AlC3N5 [P-1, triclinic]; ML-r²SCAN; static relative permittivity 7.2
SnTe2 [Pa-3, cubic]; ML-r2SCAN0; static relative permittivity 26.6
BaSnV2O8 [C2/m, monoclinic]; ML-r2SCAN+U and HSE06; static relative permittivity 10.3
Dy2PdGeO6 [P-4m2, tetragonal]; ML-PBEsol+U; static relative permittivity 14.5
Tm2Cu(MoO4)2(TeO3)2 [P-1, triclinic]; ML-r2SCAN and HSE06; static relative permittivity 13.0
AcGaC2 [P21/c, monoclinic]; ML-HSE06; static relative permittivity 24.2
Sr2LaRuO6 [C2/m, monoclinic]; ML-r2SCAN and HSE06; static relative permittivity 24.6
Cs2PoF6 [P21/c, monoclinic]; ML-r2SCAN and r2SCAN+rVV10; static relative permittivity 6.9
Gd3TaZn3Si3O16 [P4/mmm, tetragonal]; ML-r2SCAN and HSE06; static relative permittivity 14.9
Tb5O12 [C2]; ML-r2SCAN+U and HSE06; static relative permittivity 12.1
InOI [P21/c, monoclinic]; ML-HSE06; static relative permittivity 9.9
K2SnP2O7 [P21/c, monoclinic]; ML-r2SCANh; static relative permittivity 8.2
AgNiScF6 [P-31c, trigonal]; ML-r2SCAN+U and HSE06; static relative permittivity 6.24
Ca4As2Te [I-42d]; ML-r2SCAN and r2SCAN+rVV10; static relative permittivity 17.6
BaInAlTe4 [I-4, tetragonal]; ML-r2SCAN and r2SCAN+rVV10; static relative permittivity 11.9
EuCO3 [P-62c, hexagonal]; ML-r2SCAN and HSE06; static relative permittivity 8.8
ZnVP4O12 [Pm, monoclinic]; ML-r2SCAN+U and HSE06; static relative permittivity 5.58
Y4N2Te2O [C2/m]; ML-r²SCAN; static relative permittivity 17.7
Sm3TaO7 [C2221]; ML-r²SCAN; static relative permittivity 22.9
AlB2P3 [Cc, monoclinic]; ML-r²SCAN; static relative permittivity 10.1
MgThN2 [R-3m, rhombohedral]; ML-r2SCANh; static relative permittivity 44.3
CuAsO2 [P-1, triclinic]; ML-PBEsol; static relative permittivity 9.3
NaZr2In5Se14 [P-3c1, trigonal]; ML-r2SCAN and r2SCAN+rVV10; static relative permittivity 15.2
Sc2O2(SO3) [Pmmm]; ML-r²SCAN; static relative permittivity 11.8